According to ML-r2SCAN, Y3Rh2IrZn3 (P-62m) has a B/G of 2.93. At the ML-r2SCAN level, Ni12ZnSi3 (P4/mmm) shows a predicted electronic band gap E_g with SOC included of 0.00 eV. At the ML-r²SCAN+U and HSE06 level, CaV2Cu4Sb2O16 (P2_1) shows a band strength A of the most intense IR absorption of 2735 km/mol. At the ML-r2SCAN level, Tm2Co9Ge5 (Im-3m) shows an average interband ε₂ between 800 and 2500 nm of 38.4. According to ML-r2SCAN, Ca12V7WO32 (P-1) has an ε_ion of 11.2. At the ML-r²SCAN+rVV10 level, BaSrMgP2 (Cmc2_1) shows a mean sound speed of 3.09 km/s. At the ML-r2SCAN level, Y4IrZnCa2 (R-3m) shows a single-crystal elastic constant C11 of 79 GPa. According to ML-r2SCAN, Hf2Ir3InGa4 (P-4m2) has a predicted electronic band gap E_g with SOC included of 0.00 eV. At the ML-r2SCAN level, VFe3Al4 (I4/mmm) shows an atomization energy per atom with SOC of 4.32 eV/atom. According to ML-r2SCAN, Y3CoGa5 (P-62m) has a 450 nm reflectance of 51.9 %. According to ML-r2SCAN, Ta4Al6Ge3B6Rh18 (P4/mbm) has a largest intraband plasma frequency of 4.32 eV. At the ML-r²SCAN+rVV10 level, Ni2SnTe7W2 (P3) shows an ε′(633 nm) of 9.2.